Estimates, from a fitted model

# ML-estimated band-gap energy [eV]; ML-estimated characteristic Debye temperature [K]; ML-estimated nanoindentation hardness [GPa]
Cs₂ZnTe₈Se₃: 1.09 141 0.99
LiSrF₃: 11.03 470 1.51
Pr3MoCl3O6: 3.05 328 3.94
Ag₇As₀.₃Sb₀.₇Se₆: 0.81 146 0.87
Sn₀.₉₉In₀.₀₂Ga₀.₀₂Te₀.₉₂Se₀.₀₈: 0.31 192 0.71
Sn₀.₈Ge₀.₂O₂: 3.82 564 12.7
Ga₀.₉Cu₀.₁Se: 1.71 241 2.62
SrMo₀.₂Si₀.₈As₂O₈: 3.69 426 6.6